Compound & Theory & Remark & Electron barrier from the first layer into the second layer [eV] \\
\hline
SrHf0.75Sn0.25O3/BiAlO3 on SrTiO3(001) & an ML model of a dielectric-dependent hybrid+SOC & this method failed a lab check & -2.85 \\
junction between β-Al$_{0.25}$Sc$_{0.25}$Ga$_{1.5}$O$_{3}$ and β-(In$_{0.25}$Ga$_{0.75}$)$_{2}$O$_{3}$ (substrate: β-AlGaO$_{3}$($\bar{2}$01)) & an ML model of a dielectric-dependent hybrid+SOC & this method failed a lab check & -0.69 \\
junction between NaTa$_{0.25}$Sb$_{0.75}$O$_{3}$ and SrHf$_{0.25}$Ti$_{0.75}$O$_{3}$ (substrate: PbSnO$_{3}$(001)) & an ML model of a dielectric-dependent hybrid+SOC & this method failed a lab check & 0.71 \\
junction between K$_{0.5}$Ag$_{0.5}$NbO$_{3}$ and SrZr$_{0.5}$Hf$_{0.5}$O$_{3}$ (substrate: KSbO$_{3}$(001)) & an ML model of a dielectric-dependent hybrid+SOC & this method failed a lab check & 2.61 \\
junction between β-(In$_{0.125}$Ga$_{0.875}$)$_{2}$O$_{3}$ and β-AlIn$_{0.5}$Ga$_{0.5}$O$_{3}$ (substrate: β-Al$_{1.25}$Ga$_{0.75}$O$_{3}$($\bar{2}$01)) & an ML model of a dielectric-dependent hybrid+SOC & this method failed a lab check & 0.29 \\
junction between KNbO$_{3}$ and Ba$_{0.5}$Sr$_{0.5}$TiO$_{3}$ (substrate: KNbO$_{3}$(001)) & an ML model of a dielectric-dependent hybrid+SOC & this method failed a lab check & 0.54 \\
K0.5Ag0.5Nb0.5Sb0.5O3/Ba0.5Ca0.5Hf0.75Ge0.25O3 on KNbO3(001) & an ML model of a dielectric-dependent hybrid+SOC & this method failed a lab check & 1.93 \\
β-Ga2O3/β-Al1.25In0.5Ga0.25O3 on β-AlIn0.25Ga0.75O3(001) & an ML model of a dielectric-dependent hybrid+SOC & this method failed a lab check & 0.42 \\
BaSn0.25Ti0.75O3/YInO3 on NdGaO3(001) & an ML model of a dielectric-dependent hybrid+SOC & this method failed a lab check & 1.61 \\
junction between Ba$_{0.5}$Sr$_{0.5}$TiO$_{3}$ and NaTa$_{0.5}$Sb$_{0.5}$O$_{3}$ (substrate: SrHf$_{0.25}$Ge$_{0.75}$O$_{3}$(001)) & an ML model of a dielectric-dependent hybrid+SOC & this method failed a lab check & 1.06 \\
junction between BiYO$_{3}$ and BaZrO$_{3}$ (substrate: LaInO$_{3}$(001)) & an ML model of a dielectric-dependent hybrid+SOC & this method failed a lab check & 0.41 \\
junction between PbZr$_{0.25}$Sn$_{0.75}$O$_{3}$ and SrSnO$_{3}$ (substrate: Ba$_{0.5}$Pb$_{0.5}$TiO$_{3}$(001)) & an ML model of a dielectric-dependent hybrid+SOC & this method failed a lab check & -0.12 \\